# ML estimates (not calculations)

ML-r2SCAN meta-GGA gives a Bi$_{2}$MoO$_{5}$(212) slab (space group P-1, No. 2) (from the bulk band edges) an E$_{vac}$ − E$_{VBM}$ of 4.51 eV.

ML-r2SCAN meta-GGA predicts that a SrSiS$_{3}$(100) slab (space group Pnma, No. 62) (from the bulk band edges) has an E$_{vac}$ − E$_{VBM}$ of 6.26 eV.

ML-HSE06 hybrid DFT gives a Ba$_{2}$GaSbS$_{5}$(011) slab (space group Pnma, No. 62) (from the bulk band edges) an E$_{vac}$ − E$_{VBM}$ of 5.13 eV.

ML-r2SCAN meta-GGA predicts that a LiMgAs(100) slab (space group P4/nmm, No. 129) (from the bulk band edges) has an E$_{vac}$ − E$_{VBM}$ of 4.39 eV.

ML-r2SCAN+U predicts that the (111) surface of FeS (space group C2/c) (from the bulk band edges) has an E$_{vac}$ − E$_{VBM}$ of 5.28 eV.

ML-r2SCAN meta-GGA predicts that a palladium(II) selenate(11-1) slab (space group C2/c, No. 15) (from the bulk band edges) has an E$_{vac}$ − E$_{VBM}$ of 7.15 eV.

ML-HSE06 hybrid DFT gives the (100) surface of K2Se3 (space group Cmce) (from the bulk band edges) an E$_{vac}$ − E$_{VBM}$ of 5.31 eV.

ML-HSE06 hybrid DFT predicts that the (11-1) surface of Ca2GaGeN (space group P21/m) (from the bulk band edges) has an E$_{vac}$ − E$_{VBM}$ of 3.16 eV.

ML-r2SCAN meta-GGA gives a Mg$_{4}$In$_{3}$AgF$_{20}$(201) slab (space group P2$_{1}$, No. 4) (from the bulk band edges) an E$_{vac}$ − E$_{VBM}$ of 9.40 eV.

ML-r2SCAN meta-GGA gives an In$_{2}$TeSe$_{5}$(11-20) slab (space group R3m, No. 160) (from the bulk band edges) an E$_{vac}$ − E$_{VBM}$ of 5.50 eV.

ML-r2SCAN meta-GGA predicts that a PbTi$_{8}$Si$_{15}$O$_{48}$(10-1) slab (space group P1, No. 1) (from the bulk band edges) has an E$_{vac}$ − E$_{VBM}$ of 8.02 eV.

ML-r2SCAN meta-GGA gives the (2-10) surface of CaHf2ZnInO7 (space group P-1) (from the bulk band edges) an E$_{vac}$ − E$_{VBM}$ of 5.09 eV.

ML-r2SCAN meta-GGA gives an yttrium metaborate(010) slab (space group Ibam, No. 72) (from the bulk band edges) an E$_{vac}$ − E$_{VBM}$ of 7.71 eV.

ML-r2SCAN meta-GGA gives a cobalt difluoride(010) slab (space group P2$_{1}$/c, No. 14) (from the bulk band edges) an E$_{vac}$ − E$_{VBM}$ of 6.77 eV.

ML-HSE06 hybrid DFT predicts that a Sr$_{2}$Li$_{2}$CaMgF$_{10}$(001) slab (space group P-1, No. 2) (from the bulk band edges) has an E$_{vac}$ − E$_{VBM}$ of 8.91 eV.

ML-r2SCAN+rVV10 gives the (10-14) surface of NaDyS2 (space group R-3m) (from the bulk band edges) (remark: 4f levels left out) an E$_{vac}$ − E$_{VBM}$ of 5.46 eV.

ML-HSE06 hybrid DFT predicts that a silver zinc phosphate(110) slab (space group P2$_{1}$/c, No. 14) (from the bulk band edges) has an E$_{vac}$ − E$_{VBM}$ of 7.67 eV.

ML-r2SCAN meta-GGA predicts that a TiRhSb(110) slab (space group F-43m, No. 216) (from the bulk band edges) has an E$_{vac}$ − E$_{VBM}$ of 4.49 eV.

ML-r2SCAN meta-GGA gives a CaTi(PO$_{4}$)$_{2}$(10-1) slab (space group C2/c, No. 15) (from the bulk band edges) an E$_{vac}$ − E$_{VBM}$ of 8.32 eV.

ML-r2SCAN meta-GGA gives the (110) facet of HoBO2Te (space group Cmc21) (from the bulk band edges) (remark: 4f levels left out) an E$_{vac}$ − E$_{VBM}$ of 4.93 eV.

ML-HSE06 hybrid DFT predicts that a CuFeF$_{6}$(01-12) slab (space group R-3, No. 148) (from the bulk band edges) has an E$_{vac}$ − E$_{VBM}$ of 10.89 eV.

ML-r2SCAN meta-GGA predicts that an yttrium(III) oxide(10-10) slab (space group P-3m1, No. 164) (from the bulk band edges) has an E$_{vac}$ − E$_{VBM}$ of 5.47 eV.

ML-r2SCAN meta-GGA gives a barium metastannate(10-11) slab (space group R-3, No. 148) (from the bulk band edges) an E$_{vac}$ − E$_{VBM}$ of 5.47 eV.

ML-HSE06 hybrid DFT gives a Sr$_{2}$FeN$_{2}$(-112) slab (space group P-1, No. 2) (from the bulk band edges) an E$_{vac}$ − E$_{VBM}$ of 3.10 eV.